SbSnVBr6 (P312, No. 149) was studied in ML-r²SCAN+U+rVV10, where its energy offset of the next same-spin conduction band equals 0.4 eV.
BaAg2SnSe2O2 (C2, No. 5) was studied in ML-r²SCAN+rVV10 and r²SCAN, where its magnitude of the hydrostatic piezoelectric strain constant equals 1.9 pC/N.